Surrogate-model predictions

| Compound | Method | Remark | Ideal work of separation (W$_{sep}$) [J m⁻²] |
|---|---|---|---|
| TaB$_{2}$(10$\bar{1}$2) (P6/mmm)/KLaO$_{2}$(0001) (R$\bar{3}$m) stack | ML-predicted r2SCAN+rVV10 | this method failed a lab check: work of separation | 0.55 |
| P63/mmc MgMoN2(0001) on I4/mcm Ba3SiO5(110) | ML-predicted r2SCAN+rVV10 | - | 1.96 |